Machine-learning estimates, not calculations

compound  theory  remark  work of separation [J m-2]
hexagonal Hf(0001)/tetragonal Ir₃Si(110) interface  estimated r²SCAN+rVV10  -  6.66
cubic FeCo(110)/cubic InP(110) interface  estimated r²SCAN+rVV10  this method failed a lab check: work of separation  2.6
Cmcm FeAl6(001) on I41/amd Sn(110)  estimated r²SCAN+rVV10  -  1.7
orthorhombic PtSi(100)/wurtzite CuI(101̄0) interface  estimated r²SCAN+rVV10  this method failed a lab check: work of separation  0.89